Output of a DFT surrogate for materials that may not exist (not first-principles results):

Crystal & Symmetry & Case & Method & Remark & Result \\
\hline
BaCs6Cl8 & R-3 & - & ML-HSE06 & - & predicted energy band gap 6.3 eV \\
Rh5VNb4 & P4/mmm & - & ML-r2SCAN & - & ωp 5.9 eV \\
tetragonal MoSi2(101) grown on cubic Li3Sb(111) & - & - & ML-r2SCAN+rVV10 & this method failed a lab check & interfacial work of separation 1.2 J/m² \\
crystalline Al3ZrC4 on amorphous ZrO2 & - & - & ML-r2SCAN & a learned potential made the glass; this method failed a lab check & gate electrode EWF 3.6 eV \\
La2O3 & P-3m1 & - & an ML model of an optimally tuned hybrid with spin-orbit coupling & - & predicted energy band gap 5.9 eV \\
AlAs1−xSbx (x = 0.1875)/Al0.25Ga0.75As0.5P0.5 heterostructure, coherently strained to (001)-oriented GaAs & - & - & ML-HSE06+SOC & this method failed a lab check & valence-band offset (first layer minus the second layer) 0.1 eV \\
TiRuB & Cmcm & - & ML-r2SCAN & - & predicted energy band gap 0.0 eV \\
cubic YSe(100) grown on trigonal Ta2C(10-10), fit 3 & - & - & ML-r2SCAN+rVV10 & this method failed a lab check & interfacial work of separation 2.6 J/m² \\
Mo3CuTe6 & P3m1 & - & ML-r2SCAN+rVV10, quasi-harmonic to first order & - & r²SCAN orientation-averaged coefficient of linear thermal expansion at room temperature 10 ×10⁻⁶ K⁻¹ \\
Ge4Bi2Sb & I-42d & (211)-oriented surface & ML-PBEsol & - & surface energy per unit area 0.4 J/m² \\
AgCaO2 & Cmme & - & ML-r2SCAN & - & bulk modulus K 113 GPa \\
amorphous Al45Ta35La16Si4 oxide & - & - & ML-r2SCAN & a learned potential made the glass & predicted gap with tail states 4.0 eV \\
SrHg3Sb2O9 & P6_3/mmc & - & ML-r2SCAN & - & optical dielectric constant calculated with r2SCAN 4.2 \\
KSmP2S6 & P21 & - & ML-DD-RSH-CAM with spin-orbit coupling & 4f levels left out & predicted energy band gap 4.4 eV \\
trigonal ZrS2(0001)/cubic ZrCoBi(100) & - & - & ML-r2SCAN+rVV10 with HSE06 band edges & - & valence-band offset (film minus the substrate) -0.7 eV \\
Zr2Cu–AlN(0001) interface & - & - & ML-r2SCAN with HSE06 band edges & this method failed a lab check & n-type Schottky barrier height 2.9 eV \\